About these data: all values are estimated by a machine-learned model of the named method and are neither calculated nor measured. Some random noise has been added.

What does surrogate HSE06 give for the binding energy (neutral pair from neutral constituents, energy cost of separating the pair) of a Cl–C defect pair (Cl(As)–C(As)) in CuAu-I ordered In0.5Ga0.5As (compositionally ordered alloy)? 1.4 eV.
If surrogate r²SCAN is used for the Cu(111)/tugarinovite-type MoO2(010) stack with F at a coverage of 0.25 ML between the layers (remark: not checked against measurements), the resulting relaxed separation energy per unit area is 0.9 J/m^2.
According to surrogate r²SCAN, the segregation energy (final minus initial energy as the dopant leaves the semiconductor interior for the best interface site) for B substituting for Si at the plane of contact between La and Si(110) (remark: an idealized interface) equals -0.4 eV.
Turning to Al on a host lattice site in the interfacial region of Sn/Ge(001) (remark: an idealized interface), the surrogate r²SCAN best-site segregation energy amounts to -0.54 eV.
The interfacial segregation energy (energy at the preferred interface site, taking the semiconductor interior as zero) for the Cu2As (relaxed from COD 1527863)/Si(001) interface with an interstitial Zr atom (remark: an idealized interface), according to surrogate r²SCAN, is -2.09 eV.
Here the binding energy (neutral pair from neutral constituents, positive means attraction) for a substitutional Sb impurity at the N site next to an interstitial C atom in BN (F4̄3m) is given by surrogate HSE06 as 1.9 eV.
